La3NNi (001) [Pnma]; ML-r2SCAN meta-GGA; workfunction 2.3 eV
bilayer LiW2O2Br6; ML-r²SCAN+rVV10 (remark: this method failed a lab check); separation work 0.24 J/m2
bilayer of TiTeSe4; ML-r²SCAN+rVV10 (remark: this method failed a lab check); separation work 0.29 J/m2
C14H14N2O2S [P-1], C vacancy migration, ion charge: 2, path: the easiest; ML-HSE06 on a learned potential's paths; E_mig 1.0 eV
AsCuSe2 [P1], Se self-interstitial; ML-HSE06 hybrid DFT (remark: further charges may be stable); (+1/0) level relative to the valence band maximum 0.3 eV
Er2Mg3Sc15AlRu18 [R3m]; ML-r2SCAN meta-GGA; plasma energy ħω_p 4.5 eV
AgZnBeAlTe4 [I-4]; ML-HSE06 hybrid DFT; predicted band gap Eg 2.4 eV
B2BeC2 [Pmmn], Al replacing C; ML-r²SCAN with HSE06 band edges (remark: further charges may be stable); (0/-1) level relative to the valence band maximum 1.1 eV
B8Ho3NbO8 [P3_1]; ML-GW (G0W0@r²SCAN) (remark: 4f levels left out); predicted band gap Eg 1.3 eV
SrO (001) (rock salt type)–TiAl (101) interface; ML-r²SCAN+rVV10 with HSE06 band edges; Schottky barrier to the conduction band 1.0 eV
MnPtO3 [C2/c], (100) surface; ML-r2SCAN meta-GGA; E_vac − E_VBM 4.4 eV
ZnCuGe2O6 [C2/c]; ML-r²SCAN+U; effective hole mass 7 m_0
cubic Ag (110)/orthorhombic WP2 (010) stack; ML-r²SCAN+rVV10 (remark: this method failed a lab check); interface separation energy 1.5 J/m2
BTe [R3m]; ML-r²SCAN+D4; direction-averaged phonon thermal conductivity of the isotopically pure crystal at room temperature from the Boltzmann transport equation with r2SCAN 90 W/mK
BiO8Sr6 [Fm-3m]; ML-r2SCAN meta-GGA; predicted band gap Eg 0.0 eV
CaI6Mn2 [P-31m]; ML-r²SCAN+U+rVV10; effective hole mass 1.7 m_0
tetragonal Hf3Te2 (001)/tetragonal BaSrTi2O6 (110) [perovskite (100)] stack; ML-r²SCAN+rVV10 (remark: this method failed a lab check); interface separation energy 0.5 J/m2
B2LaRu3 [P6/mmm]; ML-r2SCAN meta-GGA; intrinsic resistivity at 300 K 36 micro-ohm cm
SSe2Sn3 [P-3m1]; ML-r²SCAN+rVV10; G 34 GPa
Ta5Si3 on a ZnTe (001) substrate; ML-r²SCAN with HSE06 band edges (remark: this method failed a lab check); Schottky barrier to the conduction band 1.3 eV
cubic PrH2 (111) on cubic PbSe (100); ML-r²SCAN+rVV10 with HSE06 band edges (remark: this method failed a lab check; 4f levels left out); Schottky barrier to the conduction band -0.6 eV
CrIr3O26Sb2Ta6 [P2_1/c]; ML-r²SCAN+U; effective hole mass 6 m_0
ClO8PSc4 [C2/c]; ML-HSE06 hybrid DFT; clamped-ion dielectric permittivity ε(∞) 3.5
ZrPt3 on a ZnSe (001) substrate; ML-r2SCAN meta-GGA; interface energy per unit area 1.2 J/m2
Zr3N on amorphous HfO2; ML-r2SCAN meta-GGA (remark: a learned potential made the glass; this method failed a lab check); effective metal work function 3.5 eV
a-MgO0.61N0.26/InGaP2; ML-r²SCAN with hybrid band edges (remark: a learned potential made the glass; this method failed a lab check); conduction-band edge of Mg1O0.61N0.26 above that of InGaP2 0.5 eV
Ba2FeO6Sb (111) [Fm-3m]; ML-r²SCAN+U; surface formation energy 1.4 J/m2
rhombohedral LaCuO2 (01-12) grown on tetragonal CuGaSe2 (110); ML-r²SCAN+rVV10 with HSE06 band edges; valence-band edge of LaCuO2 above that of CuGaSe2 -1.2 eV
bilayer iodine (group 64); ML-r²SCAN+rVV10 (remark: this method failed a lab check); separation work 0.23 J/m2
TiAl2 on a GaSb (110) substrate; ML-r2SCAN meta-GGA; interface energy per unit area 1.1 J/m2
Ta24Mg8O68 glass; ML-r2SCAN meta-GGA (remark: a learned potential made the glass); static dielectric constant ε0 17
cubic CdF2 (110) grown on cubic SnTe (110), lattice match 4; ML-r²SCAN+rVV10 with HSE06 band edges; valence-band edge of CdF2 above that of SnTe -5.2 eV